Predictions of a model fitted to DFT for possibly hypothetical materials

Calculations on Sb_{Cr} in NaInCr4S8 (F-43m) with ML-r²SCAN with HSE06 band edges (remark: further charges may be stable) yield a transition level above valence band (+1/0) of 1.2 eV.

Calculations on Vac_{O} in Ti7SiO16 (P2/c) with ML-HSE06 (remark: further charges may be stable) yield a transition level above valence band (+1/0) of 3.8 eV.

With ML-r²SCAN with HSE06 band edges, we obtain for H_{i} in CaBi6V4O20 (P-1) (remark: further charges may be stable) a transition level above valence band (+1/0) of 2.8 eV.

With ML-r²SCAN+rVV10 with HSE06 band edges, we obtain for Se_{P} in In3AsP2 (Cc) (remark: further charges may be stable) a transition level above valence band (+1/0) of 1.1 eV.

With ML-r²SCAN with HSE06 band edges, we obtain for Ba on Cs's site in CsAg3S2 (C2/m) (remark: further charges may be stable) a transition level above valence band (+1/0) of 1.2 eV.

Calculations on O_{i} in Al2Si2O7 (P-1) with ML-HSE06 (remark: further charges may be stable) yield a transition level above valence band (+1/0) of 1.4 eV.

With ML-r²SCAN with HSE06 band edges, we obtain for As_{Si} in Si (silicon) (Cmcm) (remark: further charges may be stable) a transition level above valence band (+1/0) of 1.0 eV.

With ML-r²SCAN+rVV10 with HSE06 band edges, we obtain for F_{Te} in BaTe3 (barium tritelluride) (P-421m) (remark: further charges may be stable) a transition level above valence band (+1/0) of 0.5 eV.

With ML-r²SCAN+rVV10 with HSE06 band edges, we obtain for Fe_{Cd} in Cd4TeOS2 (I-42m) (remark: further charges may be stable) a transition level above valence band (+1/0) of 0.8 eV.

With ML-DD-RSH-CAM, we obtain for F_{S} in AgAs2AuS5 (C2) (remark: further charges may be stable) a transition level above valence band (+1/0) of 0.9 eV.

With ML-DD-RSH-CAM, we obtain for Si_{Ga} in CdGa4Sb4Se (R3m) (remark: further charges may be stable) a transition level above valence band (+1/0) of 0.9 eV.

Calculations on Cl_{S} in Ga2TeS4 (I4/m) with ML-r²SCAN+rVV10 with HSE06 band edges (remark: further charges may be stable) yield a transition level above valence band (+1/0) of 1.5 eV.

Calculations on Vac_{S} in As2S3 (arsenic(III) sulfide) (C2/m) with ML-r²SCAN+rVV10 with HSE06 band edges (remark: further charges may be stable) yield a transition level above valence band (+1/0) of 0.8 eV.

With ML-HSE06, we obtain for Te_{Bi} in Ta2Pt2InBi (I-42d) (remark: further charges may be stable) a transition level above valence band (+1/0) of 1.0 eV.

With ML-HSE06, we obtain for interstitial Cu in Sn4ZrTi3O12 (I4mm) (remark: further charges may be stable) a transition level above valence band (+1/0) of 2.3 eV.

Calculations on O_{F} in SrClF (strontium chlorofluoride) (P4/nmm) with ML-HSE06 (remark: further charges may be stable) yield a transition level above valence band (+1/0) of 1.8 eV.

Calculations on Se on As's site in Be2SnGeAs4 (I-4) with ML-r²SCAN with HSE06 band edges (remark: further charges may be stable) yield a transition level above valence band (+1/0) of 1.0 eV.

With ML-HSE06, we obtain for Po_{O} in strontium vanadate fluorapatite (Sr5V3O12F) (remark: further charges may be stable) a transition level above valence band (+1/0) of 2.9 eV.

With ML-r²SCAN+rVV10 with HSE06 band edges, we obtain for O_{Se} in Na2SnSe3 (Imm2) (remark: further charges may be stable) a transition level above valence band (+1/0) of 0.1 eV.

With ML-HSE06, we obtain for Ni_{Cu} in BaCuSF (barium copper sulfur fluoride) (P4/nmm) (remark: further charges may be stable) a transition level above valence band (+1/0) of 0.8 eV.

With ML-HSE06, we obtain for Sb_{Si} in Sr2Si (distrontium silicide) (Pnma) (remark: further charges may be stable) a transition level above valence band (+1/0) of 0.8 eV.

Calculations on Te vacancy in CsKTe5 (Cm) with ML-HSE06 (remark: further charges may be stable) yield a transition level above valence band (+1/0) of 0.2 eV.

With ML-r²SCAN+rVV10 with HSE06 band edges, we obtain for Vac_{P} in Mg2Ga2PN5 (P1) (remark: further charges may be stable) a transition level above valence band (+1/0) of 2.0 eV.

Calculations on H_{i} in PdGeO4 (C2/m) with ML-DD-RSH-CAM (remark: further charges may be stable) yield a transition level above valence band (+1/0) of 2.5 eV.